Sr2ZnSi2OS6 (space group P-421m) | ML-r²SCAN | longitudinal g_max 34 mV m/N
hexagonal O9 P3 Rb1 Zn1 (space group P-6c2) | ML-r²SCAN | longitudinal g_max 14 mV m/N
orthorhombic Au2 O7 S2 (space group Pba2) | ML-r²SCAN+rVV10 and r²SCAN | longitudinal g_max 151 mV m/N
tetragonal In1 Na1 Te4 Zn2 (space group I-42m) | ML-r²SCAN | longitudinal g_max 25 mV m/N
BaTeP2 (space group P-62m) | ML-r²SCAN+rVV10 and r²SCAN | longitudinal g_max 24 mV m/N
Ra2ZnSi2O7 (space group P-421m) | ML-r²SCAN | longitudinal g_max 7 mV m/N
trigonal S2 Se6 W3 Zr1 (space group P3m1) | ML-r²SCAN+rVV10 and r²SCAN | longitudinal g_max 7 mV m/N
orthorhombic O6 W1 Y2 (space group P212121) | ML-r²SCAN and HSE06 | longitudinal g_max 19 mV m/N
trigonal Ga2 Mg1 N4 (space group P3m1) | ML-r²SCAN | longitudinal g_max 30 mV m/N
hexagonal Mn1 O1 P4 Te6 (space group P63mc) | ML-r²SCAN and HSE06 | longitudinal g_max 91 mV m/N
triclinic Al4 Ga2 Ni1 Te10 (space group P1) | ML-r²SCAN | longitudinal g_max 38 mV m/N
Te2SeO7 (space group Pmn21) | ML-r²SCAN+rVV10 and r²SCAN | longitudinal g_max 158 mV m/N
orthorhombic Al16 As16 Cd4 S1 Se3 (space group Pmm2) | ML-r²SCAN+rVV10 and r²SCAN | longitudinal g_max 12 mV m/N
AgCu2TaS4 (space group P-42m) | ML-r²SCAN | longitudinal g_max 49 mV m/N
trigonal Bi2 H1 O8 S2 (space group P3) | ML-r²SCAN+rVV10 and r²SCAN | longitudinal g_max 123 mV m/N
Ho3InS6 (space group Cmc21) | ML-r²SCAN | longitudinal g_max 18 mV m/N
cubic Al1 Ga7 P2 Sb6 (space group P-43m) | ML-r²SCAN+rVV10 and r²SCAN | longitudinal g_max 21 mV m/N
cubic K3 Na2 O3 S5 Sb1 (space group P213) | ML-r²SCAN | longitudinal g_max 81 mV m/N
orthorhombic Cd6 S2 Se3 Te1 (space group Pmm2) | ML-r²SCAN+rVV10 and r²SCAN | longitudinal g_max 68 mV m/N
triclinic Ca1 In12 Mg4 P12 Se5 (space group P1) | ML-r²SCAN+rVV10 and r²SCAN | longitudinal g_max 39 mV m/N
monoclinic Ba2 Ga2 O7 Si1 (space group P21) | ML-r²SCAN | longitudinal g_max 18 mV m/N
trigonal Al1 O6 Sb1 Ti1 (space group P312) | ML-r²SCAN | longitudinal g_max 4 mV m/N
tetragonal Ag1 In1 Mg2 Se4 (space group I-42m) | ML-r²SCAN | longitudinal g_max 75 mV m/N
rhombohedral O6 Ti1 V2 W1 (space group R3) | ML-r²SCAN+U and HSE06 | longitudinal g_max 41 mV m/N
tetragonal In1 Mg2 Na1 Se4 (space group I-42m) | ML-r²SCAN+rVV10 and r²SCAN | longitudinal g_max 121 mV m/N
orthorhombic O2 Pt1 Sr1 (space group Pna21) | ML-r²SCAN | longitudinal g_max 72 mV m/N
La2Be2SnO7 (space group P-421m) | ML-r²SCAN | longitudinal g_max 12 mV m/N
trigonal Fe1 La1 O5 Si1 (space group P31) | ML-r²SCAN | longitudinal g_max 42 mV m/N
cubic Cd3 Te4 Zn1 (space group P-43m) | ML-r²SCAN+rVV10 and r²SCAN | longitudinal g_max 17 mV m/N
hexagonal K6 Mn1 Se4 (space group P63mc) | ML-r²SCAN+rVV10 and HSE06 | longitudinal g_max 298 mV m/N
Sr3CoSbCrO8 (space group Amm2) | ML-r²SCAN+U and HSE06 | longitudinal g_max 22 mV m/N
Sr2CaAg6GeSe8 (space group I222) | ML-r²SCAN | longitudinal g_max 57 mV m/N